Machine-learning estimates, not calculations

Task: estimate the ML-r²SCAN+rVV10 result for SrTl (110) (Pm3̄m) on top of tantalum disilicide (101̄0) (P6₄22).
Answer: work of separation 1.9 J/m²

Q: What does ML-r²SCAN+rVV10 give for tungsten diphosphide (010) (Cmc2₁) on top of barium orthotitanate (001) (P2₁/c) (remark: this method failed a lab check: work of separation)?
A: The work of separation is 0.6 J/m².

Task: estimate the ML-r²SCAN+rVV10 result for zinc sulfide (110) (F4̄3m) on top of Na₂PtO₂ (011) (Immm).
Answer: work of separation 0.4 J/m²

Task: estimate the ML-r²SCAN+rVV10 result for Pnma Ni2Ge(001) on Pm-3m HoTl(100).
Answer: work of separation 3.9 J/m²

Q: What does ML-r²SCAN+rVV10 give for Pm-3m LaPb3(111) on Fm-3m Al(100)?
A: The work of separation is 1.4 J/m².

Q: What does ML-r²SCAN+rVV10 give for Bi₃Se₄ (0001) (R3̄m) on top of Ta₅N₆ (0001) (P6₃/mcm)?
A: The work of separation is 2 J/m².

Q: What does ML-r²SCAN+rVV10 give for ThRh₃ (100) (Pm3̄m) on top of InGaP₂ (100) (P4̄m2) [zincblende (110)] (remark: this method failed a lab check: work of separation)?
A: The work of separation is 4.2 J/m².

Task: estimate the ML-r²SCAN+rVV10 result for tantalum diboride (0001) (P6/mmm) on top of Nb₃B₄ (001) (Immm).
Answer: work of separation 5 J/m²